C4H6N2OS [P2_12_12_1]; ML-HSE06; high-frequency dielectric constant ε∞ 2.80